Formula; Space group; Case; Theory; Remark; Result
K2NaAlSb2; Ibam; antimony vacancy hopping, path: the easiest; ML-HSE06 on a learned potential's paths; -; migration energy 1.23 eV
Bi4Sb3S11; P2221; O on S's site; ML-hybrid DFT (HSE06); further charges may be stable; (0/-) defect level above the top of the valence band 1.43 eV
Bi4As2Se3; R-3m; -; ML-HSE06 with spin-orbit coupling; -; estimated E_g 0.00 eV
Au3Cu on Cd2SeTe(001); -; -; ML-DFT (r2SCAN); -; specific interfacial energy 0.62 J/m²
InAlSn3N4; P3m1; (0001) surface; ML-r²SCAN+rVV10; -; work function φ 4.32 eV
BaSrTe2Pd2O12; P312; -; ML-DFT (r2SCAN); -; ε_elec from r2SCAN 4.30
a-Al2O3–ZrO2–SrO (62.6 mol% Al2O3, 32.5 mol% ZrO2, 4.9 mol% SrO); -; -; ML-r²SCAN+rVV10; a learned potential made the glass; modulus of elasticity 146 GPa
ordered Ni3As0.5P0.5; Amm2; -; ML-DFT (r2SCAN); -; formation energy from the elements -0.27 eV per atom
TiCoZn; Cmcm; -; ML-DFT (r2SCAN); -; formation energy from the elements -0.27 eV per atom
RaSrSi2O6; P-1; -; ML-DFT (r2SCAN); -; electron band mass 0.44 mₑ
amorphous Hf62W28Ti10 oxide; -; -; ML-r²SCAN+rVV10; a learned potential made the glass; energy of formation from the elements -3.16 eV per atom
Fm-3m Co2FeAl(110) on Pnma LaFeO3(100); -; -; ML-r²SCAN+rVV10; this method failed a lab check; W_sep 1.76 J/m²
Li3PO4; C2/c; Li and P on each other's sites, charge: 0; ML-DFT (r2SCAN); -; defect formation energy E_form of a closely spaced antisite pair 4.62 eV
bcc W (100)/cubic K2PtCl6 (100); -; -; ML-r²SCAN+rVV10 with HSE06 band edges; this method failed a lab check; φ_Bn 0.70 eV
hexagonal Ni3N (0001) on hexagonal Cr2AlC (0001); -; -; ML-r²SCAN+rVV10; this method failed a lab check; W_sep 5.63 J/m²
Mg3BeZn2Te4Se2; P-4; temperature: 300; ML-r²SCAN+rVV10; -; isotopically pure average lattice thermal conductivity at room temperature (r2SCAN, BTE) 10.4 W/m-K